Machine-learning estimates, not calculations

At the estimated r2SCAN+rVV10 level, P63/mmc Hf(10-10) on P-3m1 PtS2(0001) (remark: this method failed a lab check: work of separation) shows an interfacial work of separation of 3.5 J m-2.

According to estimated r2SCAN+rVV10, the Ti-ended Ti$_5$Si$_3$ (0001)/Sc (0001) interface (remark: this method has passed no lab check, and failed one on pairs that react) has an interfacial work of separation of 2.9 J m-2.

According to estimated r2SCAN+rVV10, the TbTe (100) [Fm-3m]/YSb (100) [Fm-3m] interface has an interfacial work of separation of 1.1 J m-2.

According to estimated r2SCAN+rVV10, C2/c GdNbO4(110) on R-3m Ba3Nb2O8(01-12) has an interfacial work of separation of 1.3 J m-2.

According to estimated r2SCAN+rVV10, the Bi$_2$OS$_2$ (001) [P4/nmm]/Sr$_3$Ti$_2$O$_7$ (001) [I4/mmm] interface has an interfacial work of separation of 0.8 J m-2.

According to estimated r2SCAN+rVV10, the PtS (101) [P4$_2$/mmc]/Rb$_2$O (110) [Fm-3m] interface has an interfacial work of separation of 1.1 J m-2.

At the estimated r2SCAN+rVV10 level, the Cs$_2$SnCl$_6$ (111) [Fm-3m]/Ag$_2$GeS$_3$ (100) [Cmc2$_1$] interface shows an interfacial work of separation of 0.2 J m-2.

At the estimated r2SCAN+rVV10 level, Pm-3m ScPd3(111) on Pmc21 AlInN2(010) [wurtzite (10-10)] (remark: this method failed a lab check: work of separation) shows an interfacial work of separation of 2.5 J m-2.

According to estimated r2SCAN+rVV10, the Nb$_3$Ge (111) [Pm-3n]/Si$_3$N$_4$ (0001) [P6$_3$/m] interface (remark: this method failed a lab check: work of separation) has an interfacial work of separation of 3.5 J m-2.

According to estimated r2SCAN+rVV10, P4/mmm TaRu(101) on P63/mmc Co(10-11) has an interfacial work of separation of 4.9 J m-2.

At the estimated r2SCAN+rVV10 level, the KO (110) [Cmce]/KSmS$_2$ (10-11) [R-3m] interface shows an interfacial work of separation of 0.6 J m-2.

At the estimated r2SCAN+rVV10 level, the Ta$_2$C (0001) [P-3m1]/Sm$_2$O$_2$S (0001) [P-3m1] interface (remark: this method failed a lab check: work of separation) shows an interfacial work of separation of 2.7 J m-2.

At the estimated r2SCAN+rVV10 level, the B$_6$As (0001) [R-3m]/Sc$_2$O$_2$S (0001) [P6$_3$/mmc] interface shows an interfacial work of separation of 2.1 J m-2.

According to estimated r2SCAN+rVV10, the CsHgF$_3$ (100) [Pm-3m]/CaF$_2$ (111) [Fm-3m] interface has an interfacial work of separation of 0.6 J m-2.

At the estimated r2SCAN+rVV10 level, the MgO$_2$H$_2$ (0001) [P-3m1]/SrO (100) [Fm-3m] interface shows an interfacial work of separation of 0.9 J m-2.

At the estimated r2SCAN+rVV10 level, P6/mmm NdGa2(10-12) on C2/m CuAl(11-2) shows an interfacial work of separation of 2.5 J m-2.

At the estimated r2SCAN+rVV10 level, Pnnm CaCl2(100) on I-42d CuAlTe2(001) shows an interfacial work of separation of 0.1 J m-2.

At the estimated r2SCAN+rVV10 level, the TiW (111) [Fd-3m] [bcc (111)]/SrMg$_2$As$_2$ (0001) [P-3m1] interface (remark: this method failed a lab check: work of separation) shows an interfacial work of separation of 2.7 J m-2.

At the estimated r2SCAN+rVV10 level, the TiGa$_3$ (101) [I4/mmm]/AgGaTe$_2$ (110) [I-42d] interface (remark: this method failed a lab check: work of separation) shows an interfacial work of separation of 1.3 J m-2.

According to estimated r2SCAN+rVV10, the ScGe$_2$ (021) [Cmcm]/LaYO$_3$ (100) [Pnma] interface (remark: this method failed a lab check: work of separation) has an interfacial work of separation of 1.3 J m-2.

According to estimated r2SCAN+rVV10, P63/mmc WB2(10-12) on Fm-3m NaBr(100) (remark: this method failed a lab check: work of separation) has an interfacial work of separation of 0.6 J m-2.

According to estimated r2SCAN+rVV10, Cmcm NbB(010) on P4132 Mo3Al2C(110) has an interfacial work of separation of 4.6 J m-2.

According to estimated r2SCAN+rVV10, the CsH (110) [Fm-3m]/ErAuSn (110) [F-43m] interface has an interfacial work of separation of 1.2 J m-2.

According to estimated r2SCAN+rVV10, the LaAsTe (001) [Pnma]/SrHfO$_3$ (010) [Pnma] interface has an interfacial work of separation of 1.4 J m-2.

According to estimated r2SCAN+rVV10, Pm-3m HoMg(100) on P63/mmc Li3P(0001) (remark: this method failed a lab check: work of separation) has an interfacial work of separation of 1.1 J m-2.

According to estimated r2SCAN+rVV10, the GeO$_2$ (101) [P4$_2$/mnm]/Ca$_2$SiO$_4$ (110) [Pnma] interface has an interfacial work of separation of 0.6 J m-2.

According to estimated r2SCAN+rVV10, Pnma ZrPtGe(001) on Im-3m Fe(110) has an interfacial work of separation of 3.7 J m-2.

At the estimated r2SCAN+rVV10 level, the N-ended tungsten carbide-structured TaN (10−12)/Sc (0001) interface (remark: this method has passed no lab check, and failed one on pairs that react) shows an interfacial work of separation of 4.2 J m-2.

According to estimated r2SCAN+rVV10, the ThTe (110) [Pm-3m]/HfB$_{12}$ (110) [Fm-3m] interface has an interfacial work of separation of 3.9 J m-2.

At the estimated r2SCAN+rVV10 level, R-3c AlF3(10-11) on P-6m2 GaSe(0001) shows an interfacial work of separation of 0.2 J m-2.

At the estimated r2SCAN+rVV10 level, the Co$_2$MnSn (100) [Fm-3m]/InP (100) [F-43m] interface (remark: this method failed a lab check: work of separation) shows an interfacial work of separation of 3.1 J m-2.

According to estimated r2SCAN+rVV10, the NiB (010) [Cmcm]/PdS (001) [P4$_2$/m] interface (remark: this method failed a lab check: work of separation) has an interfacial work of separation of 1.9 J m-2.